Machine-learning estimates, not calculations

formula	system	method	binding energy of the complex (positive if bound) for neutral defects [eV]
monoclinic ZrO₂	Te_O–Ta_Zr pair	ML-HSE06	0.46